{"formula": "CuTa2O6", "sg": "Imm2", "xc": "ML-r²SCAN", "predicted band gap [eV]": 1.19}
{"formula": "PbSn₃O₈", "sg": "P2", "xc": "ML-r2SCAN+rVV10", "predicted band gap [eV]": 1.22}